These calculated values have been blurred a little, so none is exact.

The segregation energy from the bulk for the Al_Ge substitutional defect with 3 Ti, 1 Ge and 2 Si neighbours in the a-Ti₀.₃₃(Si,Ge)0.67 contact layer on Si₀.₅Ge₀.₅ (site 6 of sample 3), according to approximate r2SCAN (VASP, relaxed), is -0.52 eV.
For reference, the approximate r2SCAN (VASP, relaxed, force limit: 0.01) segregation energy from the bulk for the Se_Si defect with 1 Ge and 3 Si in its coordination shell at site 3 in plane 3 of the Si₀.₅Ge₀.₅/a-Ti₀.₅₀(Si,Ge)0.50 junction (wide sample 3) is -1.4 eV.
Applied to an amorphous Ti₀.₆₂(Si,Ge)0.38 contact on Si₀.₅Ge₀.₅ (sample 2) with Sb in place of the plane-2 Si atom at site 3 (adjacent to 1 Ti, 2 Ge and 2 Si), approximate r2SCAN (Ansatz, unrelaxed) gives the segregation energy from the bulk as about -0.88 eV.
Within the approximate r2SCAN (VASP, relaxed, spin orbit: False) approximation, the segregation energy from the bulk for Sb_Si in the film at the a-Ti₀.₅₀Si₀.₅₀/Si interface (sample 4, site 2, neighbors: 5 Ti, 2 Si) takes the value about -1.22 eV.
The approximate r2SCAN (VASP, relaxed) functional places the segregation energy from the bulk for silicon contacted by amorphous Pt₀.₅₀Si₀.₅₀ (sample 1) with Al in place of Si at site 1 of plane 1 (4 neighboring Si atoms) at -0.3 eV.
Density functional theory with approximate r2SCAN (VASP, relaxed, k points: 4) puts the segregation energy from the bulk for P for Si in plane 5 (site 1, with 4 Si as neighbours) at a contact of amorphous Ti0.50Si0.50 on Si, sample 3 at about 0.15 eV.
The approximate HSE06 + SOC result for the segregation energy from the bulk of silicon contacted by amorphous Pt₀.₅₀Si₀.₅₀ (sample 2) with Sn in place of Si at site 1 of plane 2 (4 neighboring Si atoms) is -0.10 eV.
